Calculated results with some random noise added

According to approximate r2SCAN, Ag in interstitial configuration in charge state +1 in 4H-SiC has a rate-limiting migration barrier (within the (0 0 1) plane) of 0.64 eV.
According to approximate r2SCAN, migration of interstitial potassium in GeO2 [P42/mnm] (rutile, charge +1) has a migration barrier (along [0 0 1]) of 0.74 eV.